Estimates, from a fitted model

For each compound: ML-estimated thermal conductivity [W/(m K)]; ML-estimated melting point [kelvins]; ML-estimated shear modulus [GPa]
GaZnNa2F7: 2.4, 1005, 25.8
Zr0.9Hf0.1Si0.82: 19, 2515, 96
Ni4FeAs: 15, 1292, 61
LiY0.87Lu0.13F4: 4.8, 1102, 35.3
LiBiTeO: 1.2, 1022, 19.4
Ca0.86Sr0.14F2: 4.6, 1521, 39.9
CuSbSeO: 1.2, 1047, 32.2
Cd6Sr3Na6Sb6P2: 0.9, 1100, 21.3